Machine-learning estimates, not calculations

estimated r2SCAN+rVV10 gives the SrGa2Te4(010)/InF3(10-11) interface a separation work of 0.77 J m-2.
estimated r2SCAN+rVV10 gives the Co2FeAl(100)/Sr3P2O8(0001) interface (remark: this method failed a lab check: work of separation) a separation work of 0.64 J m-2.
estimated r2SCAN+rVV10 predicts that the Fe2B(001)/CdP2(010) interface (remark: this method failed a lab check: work of separation) has a separation work of 2.56 J m-2.
estimated r2SCAN+rVV10 predicts that the Nb3Sn(110)/Ti2AlC(0001) interface has a separation work of 4.03 J m-2.
estimated r2SCAN+rVV10 predicts that the HfO2(010) (Pbca)/Sb2Te2Se(0001) interface has a separation work of 0.39 J m-2.
estimated r2SCAN+rVV10 gives the CaMg2N2(0001)/Xe(111) interface a separation work of 0.19 J m-2.
estimated r2SCAN+rVV10 gives the hexagonal BN(0001)/HoNiSb(110) interface a separation work of 0.38 J m-2.
estimated r2SCAN+rVV10 gives the LaRh(001)/CoAl(100) interface a separation work of 3.76 J m-2.
estimated r2SCAN+rVV10 gives Mo(110) on In2O3(11−20) (corundum structure) (remark: this method failed a lab check: a work of adhesion's change between two substrates) an ideal work of separation (W_sep) of 3.13 J m-2.
estimated r2SCAN+rVV10 gives Ru(0001)/polar orthorhombic hafnia-type HfO2(110) (remark: this method failed a lab check: a work of adhesion's change between two substrates) an ideal work of separation (W_sep) of 1.99 J m-2.
estimated r2SCAN+rVV10 gives Cmcm NiB(010) on P6/mmm TiB2(10-12) a separation work of 3.82 J m-2.
estimated r2SCAN+rVV10 gives the BaMoO3(110)/KMgF3(100) interface (remark: this method failed a lab check: work of separation) a separation work of 0.99 J m-2.
estimated r2SCAN+rVV10 predicts that I4/mcm Co2B(211) on R-3m NaInSe2(10-14) (remark: this method failed a lab check: work of separation) has a separation work of 1.28 J m-2.
estimated r2SCAN+rVV10 predicts that P6222 TaGe2(10-10) on F-43m CdS(110) (remark: this method failed a lab check: work of separation) has a separation work of 1.34 J m-2.
estimated r2SCAN+rVV10 gives the NiMnSb(100)/RbMnF3(100) interface (remark: this method failed a lab check: work of separation) a separation work of 1.34 J m-2.
estimated r2SCAN+rVV10 predicts that the W2C(010)/ZrB12(111) interface has a separation work of 5.33 J m-2.